Surrogate-model predictions for known or invented materials (not calculations)

We ran ML-r²SCAN+U on Ti3LaO6 in P-1, #2 and found that its predicted bandgap energy is 1.0 eV.

When Pd4HfNa2Se in Pm, #6 is calculated with ML-r2SCAN, the predicted bandgap energy is 0.0 eV.

When NbNiPt6 in P4/mmm is calculated with ML-r2SCAN, the predicted bandgap energy is 0.0 eV.

When AgAu2Zn in P4/mmm is calculated with ML-r2SCAN, the predicted bandgap energy is 0.0 eV.